Estimates from a network trained on simulations for materials that may not exist:

With ML-r2SCAN with HSE06's shift, we obtain for amorphous Mg₀.₅₃Ca₀.₃₁P₀.₁₆Ox (remark: a learned potential made the glass; this method failed a lab check) an estimated Tauc optical gap of 5.10 eV.

With ML-r²SCAN, we obtain for NdAsO4 [I41/a] (remark: without LO-TO splitting) a highest-frequency Γ mode without LO–TO splitting of 827 cm⁻¹.

Calculations on CaTi2O5 [Cmcm] (at 300 K) with ML-r2SCAN+U yield an isotopically pure lattice thermal conductivity of 4.6 W m-1 K-1.

Calculations on YBi16Sc15O48 [R3] with ML-GGA-PBEsol yield a formation energy from the elements of -2.41 eV atom⁻¹.

Calculations on RaMgZnWO6 [P1] with ML-r²SCAN yield a static relative permittivity of 18.1.

With ML-r²SCAN, we obtain for Ba2ZrSe2S2 [P321] (at 300 K) an isotopically pure lattice thermal conductivity of 1.32 W m-1 K-1.

Calculations on ScTi₂Zn₂Ga₃O₁₂ [R3m] (at 300 K) with ML-r²SCAN yield an isotopically pure lattice thermal conductivity of 8.2 W m-1 K-1.

Calculations on the LaGaO₃–K₀.₅Ag₀.₅TaO₃ heterointerface (substrate: KNbO₃(001)) with an ML model of a dielectric-dependent hybrid+SOC (remark: this method failed a lab check) yield a band offset CBM(K₀.₅Ag₀.₅TaO₃) − CBM(LaGaO₃) of -1.70 eV.

With ML-r²SCAN, we obtain for Re5Co2 [R-3m] an estimated bandgap energy of 0.00 eV.

With ML-r2SCAN+rVV10, we obtain for amorphous TaZrNbOx (Ta:Zr:Nb = 77:18:5) (remark: a learned potential made the glass) a per-atom formation energy of -3.12 eV atom⁻¹.

Calculations on Sr₂GdZr₃Sb₃ [P4mm] with ML-r2SCAN+rVV10 yield a formation energy from the elements of -0.89 eV atom⁻¹.

Calculations on the InAs₀.₃₇₅P₀.₀₆₂₅Sb₀.₅₆₂₅–In₀.₁₂₅Al₀.₀₆₂₅Ga₀.₈₁₂₅As heterointerface (substrate: GaAs(001)) with ML-HSE06+SOC (remark: this method failed a lab check) yield a band offset VBM(InAs₀.₃₇₅P₀.₀₆₂₅Sb₀.₅₆₂₅) − VBM(In₀.₁₂₅Al₀.₀₆₂₅Ga₀.₈₁₂₅As) of 1.01 eV.